crystalline Ru3TaC4 on amorphous HfO2 was studied in ML-r²SCAN (remark: a learned potential made the glass), where its work of separation W_sep without relaxation equals 1.58 J m-2.
Within ML-r²SCAN, the a-Al2O3–Ni3Ag interface, with 7 O/nm² at the interface (remark: a learned potential made the glass) is found to have a work of separation W_sep without relaxation of 2.03 J m-2.
Within ML-r²SCAN, the a-HfO2–PbMo interface (remark: a learned potential made the glass) is found to have a work of separation W_sep without relaxation of 0.32 J m-2.
largely disordered AgAl on amorphous ZrO2 with 4.5 O/nm² between them was studied in ML-r²SCAN (remark: a learned potential made the glass), where its work of separation W_sep without relaxation equals 3.83 J m-2.
Within ML-r²SCAN, the a-ZrO2–W3Tl interface, with 2 O/nm² at the interface (remark: a learned potential made the glass) is found to have a work of separation W_sep without relaxation of 1.95 J m-2.
the a-HfO2–crystalline ReW interface, with 2 O/nm² at the interface was studied in ML-r²SCAN (remark: a learned potential made the glass), where its work of separation W_sep without relaxation equals 2.84 J m-2.
Within ML-r²SCAN, the a-ZrO2–largely disordered NbSr interface, with 7 O/nm² at the interface (remark: a learned potential made the glass) is found to have a work of separation W_sep without relaxation of 3.34 J m-2.
the a-Al2O3–Ag3Al interface was studied in ML-r²SCAN (remark: a learned potential made the glass), where its work of separation W_sep without relaxation equals 0.89 J m-2.
the a-HfSiO4–Lu3Pt interface was studied in ML-r²SCAN (remark: a learned potential made the glass), where its work of separation W_sep without relaxation equals 2.94 J m-2.
the a-SiO2–Ba3Ir interface was studied in ML-r²SCAN (remark: a learned potential made the glass), where its work of separation W_sep without relaxation equals 2.34 J m-2.
the a-ZrO2–crystalline Nb3TiC4 interface, with 7 O/nm² at the interface was studied in ML-r²SCAN (remark: a learned potential made the glass), where its work of separation W_sep without relaxation equals 3.11 J m-2.
Within ML-r²SCAN, the a-ZrO2–crystalline W3IrC4 interface, with 2 O/nm² at the interface (remark: a learned potential made the glass) is found to have a work of separation W_sep without relaxation of 2.93 J m-2.
the a-SiO2–NbPt interface was studied in ML-r²SCAN (remark: a learned potential made the glass), where its work of separation W_sep without relaxation equals 1.30 J m-2.
the a-HfSiO4–CoLu interface was studied in ML-r²SCAN (remark: a learned potential made the glass), where its work of separation W_sep without relaxation equals 2.23 J m-2.
Within ML-r²SCAN, the a-Al2O3–crystalline Ti3Sc interface (remark: a learned potential made the glass) is found to have a work of separation W_sep without relaxation of 4.57 J m-2.
Within ML-r²SCAN, the a-SiO2–Ir3Pb interface (remark: a learned potential made the glass) is found to have a work of separation W_sep without relaxation of 0.13 J m-2.
the a-Al2O3–crystalline W3AlC4 interface, with 2 O/nm² at the interface was studied in ML-r²SCAN (remark: a learned potential made the glass), where its work of separation W_sep without relaxation equals 2.23 J m-2.
Within ML-r²SCAN, the a-Al2O3–crystalline Pd3Hf interface (remark: a learned potential made the glass) is found to have a work of separation W_sep without relaxation of 2.44 J m-2.
the a-SiO2–Ir3Al interface was studied in ML-r²SCAN (remark: a learned potential made the glass), where its work of separation W_sep without relaxation equals 0.94 J m-2.
Y3Mg on amorphous Al2O3 was studied in ML-r²SCAN (remark: a learned potential made the glass), where its work of separation W_sep without relaxation equals 3.58 J m-2.
Within ML-r²SCAN, the a-Al2O3–crystalline Ta3Mo interface, with 7 O/nm² at the interface (remark: a learned potential made the glass) is found to have a work of separation W_sep without relaxation of 1.86 J m-2.
Within ML-r²SCAN, the a-HfSiO4–crystalline NbWC2 interface, with 4.5 O/nm² at the interface (remark: a learned potential made the glass) is found to have a work of separation W_sep without relaxation of 1.55 J m-2.
the a-SiO2–crystalline W3MoC4 interface was studied in ML-r²SCAN (remark: a learned potential made the glass), where its work of separation W_sep without relaxation equals 0.60 J m-2.
Within ML-r²SCAN, the a-Al2O3–crystalline NbTiN2 interface, with 7 O/nm² at the interface (remark: a learned potential made the glass) is found to have a work of separation W_sep without relaxation of 3.87 J m-2.
Within ML-r²SCAN, the a-SiO2–Zn3In interface (remark: a learned potential made the glass) is found to have a work of separation W_sep without relaxation of 0.09 J m-2.
Within ML-r²SCAN, the a-Al2O3–crystalline Pd interface (remark: a learned potential made the glass) is found to have a work of separation W_sep without relaxation of 0.98 J m-2.
the a-ZrO2–Bi3Zn interface was studied in ML-r²SCAN (remark: a learned potential made the glass), where its work of separation W_sep without relaxation equals 0.32 J m-2.
the a-HfO2–crystalline MoTiN2 interface was studied in ML-r²SCAN (remark: a learned potential made the glass), where its work of separation W_sep without relaxation equals 1.99 J m-2.
Within ML-r²SCAN, crystalline SbHfN2 on amorphous HfO2 (remark: a learned potential made the glass) is found to have a work of separation W_sep without relaxation of 1.55 J m-2.
Cd3Al on amorphous HfO2 was studied in ML-r²SCAN (remark: a learned potential made the glass), where its work of separation W_sep without relaxation equals 1.06 J m-2.
Al3Mg on amorphous ZrO2 was studied in ML-r²SCAN (remark: a learned potential made the glass), where its work of separation W_sep without relaxation equals 2.03 J m-2.
the a-ZrO2–FeNb interface was studied in ML-r²SCAN (remark: a learned potential made the glass), where its work of separation W_sep without relaxation equals 3.20 J m-2.